Output of a DFT surrogate (not calculations).

ML-r2SCAN predicts that the barium aluminum yttrium nitride BaAl₅Y₂N₈ (space group I4/mmm) has a shear modulus G of 89 GPa.
ML-r2SCAN+rVV10 gives Im-3m V(100) on Fm-3m SrF2(111) (remark: this method failed a lab check) a work of separation per unit area of 0.7 J/m2.
ML-r2SCAN+rVV10 gives bilayer TaMnTe₃ (remark: this method failed a lab check) a separation energy per unit area of 0.33 J/m2.
ML-r2SCAN gives a (001)-oriented surface of cadmium orthovanadate (space group C2) a surface energy per unit area of 0.7 J/m2.
ML-r2SCAN+rVV10 gives bilayer CrBr₃ (remark: this method failed a lab check) a separation energy per unit area of 0.20 J/m2.
ML-r2SCAN+rVV10 gives amorphous (SnO₂)₀.₈₆(In₂O₃)₀.₀₇₅(HfO₂)₀.₀₆₅ (remark: a learned potential made the glass) a density (d) of 6.8 g/cm3.
ML-r2SCAN+rVV10 gives amorphous Si–In–O (29.6 at.% Si, 4.4 at.% In and 65.9 at.% O) (remark: a learned potential made the glass) a Young's modulus of 65 GPa.
ML-r2SCAN predicts that the neutral Nd vacancy (VNd) in neodymium manganese iridium silicide NdMnIrSi₂ (space group C2/m) (Nd-rich) has a defect formation enthalpy ΔH_f of 4.5 eV.
ML-r2SCAN gives Ag₅CdSbO₆ (space group P1) a shear modulus G of 19 GPa.
ML-r2SCAN predicts that the vanadium selenide V₃Se₄ (space group C2/m) (remark: without LO-TO splitting) has a highest optical phonon frequency at Γ of 288 1/cm.
ML-HSE06 predicts that the silver gallium chromium oxide Ag₂GaCrO₄ (space group P-3m1) has an estimated VBM–CBM gap of 2.4 eV.
ML-r2SCAN predicts that a (010)-oriented surface of Rh₃PS₂ (space group Immm) has a vacuum work function of 5.1 eV.
ML-r2SCAN gives Mn and Sc on each other's sites in ScPd2Mn (space group Fm-3m) (charge: 0) a formation energy of a pair of neighbouring anti-site defects of 0.4 eV.
ML-r2SCAN+rVV10 with HSE06 band edges predicts that half-Heusler ZrCoBi (110)/SiC (110) (F-43m) has a barrier height for holes going from ZrCoBi to SiC of 0.8 eV.
ML-r2SCAN gives Nb₁₅C₈As (space group Pccn) a shear modulus G of 125 GPa.
ML-HSE06 predicts that the lithium manganese scandium selenide Li₃Mn₂ScSe₆ (space group C2/m) has an estimated VBM–CBM gap of 0.0 eV.